Surrogate-model predictions

surrogate HSE run on monoclinic hafnium oxide, pair made of hydrogen at an interstitial site and substitutional manganese on the hafnium site (remark: shallow levels aren't counted) finished: transition level above valence band (+1/0) = 1.45 eV